These calculated values have been blurred a little, so none is exact

wurtzite GaN (P63mc), first-neighbour pair formed by As on the N sublattice and interstitial F
functional: approximate HSE06
remark: the host may rearrange around As_N–F_i(+1); As_N–F_i can rearrange into a lower defect
E(+1/-1) − E_VBM: 1.73 eV

zinc-blende GaAs, B occupying one Ga site in the first coordination shell of one O atom in place of a host As atom
functional: approximate HSE06
E(+1/-1) − E_VBM: 1.23 eV

4H-SiC, Be replacing a Si atom next to Be on the Si site
functional: approximate HSE06
remark: Be_Si–Be_Si(0) may not be converged; Be_Si–Be_Si can rearrange into a lower defect
binding energy (positive if they attract) (Be_Si(0) + Be_Si(0) → Be_Si–Be_Si(0)): 0.37 eV

In2O3 (Ia-3), interstitial H diffusion, bixbyite, charge +1
functional: approximate r2SCAN
activation energy for migration (in all three dimensions): 0.77 eV